{"formula": "SiC", "sg": "P63mc", "case": "N on C's site", "xc": "ML-DFT (r2SCAN)", "remark": "further charges may be stable", "trap level E_t − E_v (+1/0) [eV]": 2.9}
{"formula": "In(TaO₃)₃", "sg": "P6₃", "case": "Oᵢ defect", "xc": "ML-DD-RSH-CAM", "remark": "further charges may be stable", "trap level E_t − E_v (+1/0) [eV]": 2.7}
{"formula": "barium hafnium sulfide Ba₂HfS₄", "sg": "P2₁/m", "case": "Sc_Hf defect", "xc": "ML-hybrid DFT (HSE06)", "remark": "further charges may be stable", "trap level E_t − E_v (+1/0) [eV]": 0.6}
{"formula": "strontium magnesium arsenide SrMg₂As₂", "sg": "P3̄m1", "case": "Srᵢ defect", "xc": "ML-r2SCAN+rVV10 with HSE06 band edges", "remark": "further charges may be stable", "trap level E_t − E_v (+1/0) [eV]": 1.9}
{"formula": "gallium aluminum arsenide Ga₇AlAs₈", "sg": "F4̄3m", "case": "Hᵢ defect", "xc": "ML-DD-RSH-CAM", "remark": "further charges may be stable", "trap level E_t − E_v (+1/0) [eV]": 0.9}
{"formula": "indium hafnium oxide In₂Hf₂O₇", "sg": "Pnnm", "case": "Ru_In defect", "xc": "ML-r2SCAN with HSE06 band edges", "remark": "further charges may be stable", "trap level E_t − E_v (+1/0) [eV]": 2.2}
{"formula": "MgZrNi₂Bi₂ intermetallic", "sg": "I4̄2d", "case": "Zrᵢ defect", "xc": "ML-r2SCAN+rVV10 with HSE06 band edges", "remark": "further charges may be stable", "trap level E_t − E_v (+1/0) [eV]": 0.2}
{"formula": "K2Al2Zn3Cr6Se16", "sg": "P-1", "case": "Se vacancy", "xc": "ML-hybrid DFT (HSE06)", "remark": "further charges may be stable", "trap level E_t − E_v (+1/0) [eV]": 0.9}
{"formula": "scandium iron oxide Sc₃FeO₆", "sg": "R3̄", "case": "V_O defect", "xc": "ML-DD-RSH-CAM", "remark": "further charges may be stable", "trap level E_t − E_v (+1/0) [eV]": 4.1}
{"formula": "hafnium titanium oxide Hf₃TiO₈", "sg": "P1̄", "case": "Hᵢ defect", "xc": "ML-DD-RSH-CAM", "remark": "further charges may be stable", "trap level E_t − E_v (+1/0) [eV]": 4.0}
{"formula": "BAsO₄ (boron arsenate)", "sg": "P3₁21", "case": "Cd_B defect", "xc": "ML-DD-RSH-CAM", "remark": "further charges may be stable", "trap level E_t − E_v (+1/0) [eV]": 2.0}
{"formula": "Th₃AsN₃", "sg": "R3̄", "case": "N_As defect", "xc": "ML-r2SCAN with HSE06 band edges", "remark": "further charges may be stable", "trap level E_t − E_v (+1/0) [eV]": 0.1}